Estimates for ideal, clean interfaces

compound & method & remark & work of separation [J/m²] \\
\hline
Os(0001)/Ta₃N₅(011) (pseudobrookite type) & ML-r2SCAN+rVV10 & this method failed its lab check & 2.03 \\
Nb₃Sn(111) deposited on GeSb₂Te₄(0001) & ML-r2SCAN+rVV10 & this method failed a lab check: work of separation & 2.35 \\
Pm-3m ZrIr3(100) on I4/mcm AgAuF4(100) & ML-r2SCAN+rVV10 & this method failed a lab check: work of separation & 4.03 \\
WC(10-11) deposited on CaZrO₃(100) & ML-r2SCAN+rVV10 & this method failed a lab check: work of separation & 2.1 \\
TiRu(100) deposited on CuBSe₂(101) & ML-r2SCAN+rVV10 & this method failed a lab check: work of separation & 2.85 \\
Fd-3m MgCu2(111) on P63/mmc V2AlC(0001) & ML-r2SCAN+rVV10 & - & 4.35 \\
Mn₂Au(110) deposited on cubic GeTe(111) & ML-r2SCAN+rVV10 & this method failed a lab check: work of separation & 1.25 \\
B₁₃C₂(0001) deposited on Al₅C₃N(0001) & ML-r2SCAN+rVV10 & this method failed a lab check: work of separation & 2.35 \\